Calculated results with some random noise added

Within approximate HSE, the hafnium-hydrogen pair (Hf_Al–H_i) in theta-Al2O3 is found to have a pair binding energy (energy cost of separating the pair) for EF at midgap of -0.28 eV.
La on Hf's site next to Zr on Hf's site in HfO2 [Pca21] was studied in approximate HSE, where its pair binding energy (energy cost of separating the pair) for (La_Hf-Zr_Hf)^{-1} from La_Hf^{-1} + Zr_Hf^{0} equals 0 eV.
Li_i diffusion in 3C-SiC (+1 charge state) was studied in approximate r²SCAN, where its migration barrier for 3D diffusion equals 2.07 eV.
Within approximate HSE, the arsenic-silicon pair (As_Si–Si_i) in Si is found to have a (+1/+3) charge transition level below the CBM of 0.93 eV.